crystal  space group  functional  remark  result
Na₂MgIrO₄  P2/m, #10  ML-HSE06 hybrid DFT  -  predicted VBM–CBM gap 1.21 eV
a-SnO₂-SiO₂ (molar ratio 57:43)  -  ML-r2SCAN+rVV10  a learned potential made the glass  tensile modulus 85 GPa